Machine-learning estimates, not calculations

1. TaC (space group Fm-3m), vacancy-mediated Zn_C (V_C partner), rock-salt: ML-estimated r2SCAN migration enthalpy 4.02 eV
2. wurtzite ZnO, substitutional arsenic on the zinc sublattice next to carbon on the zinc site: surrogate HSE06 association energy for As_Zn(+1) + C_Zn(+2) → As_Zn–C_Zn(+3) 0.23 eV
3. Ge-I, single N atom replacing Ge paired with an extra Be atom between lattice sites at nearest-neighbour distance: estimated HSE06 fixed-charge binding energy for N_Ge(-1) + Be_i(0) → N_Ge–Be_i(-1) 1.87 eV
4. InGaZnO4 (space group P2/m), Al on Zn's site next to Ta on Ga's site, an ordered alloy: ML-HSE06 energy gain upon Al_Zn(+1) + Ta_Ga(+2) → Al_Zn–Ta_Ga(+3) -0.54 eV